Predictions of a model fitted to DFT

Ga2Rh4Y3 (space group C2/m) was studied in ML-r²SCAN, where its formation energy from the elements equals -0.9 eV per atom. 4H-SiC covered by a-Hf0.5Sn0.5O1.22N0.52 was studied in ML-r2SCAN with hybrid band edges (remark: a learned potential made the glass; this method failed a lab check), where its CBO (barrier for electrons) equals -1.0 eV.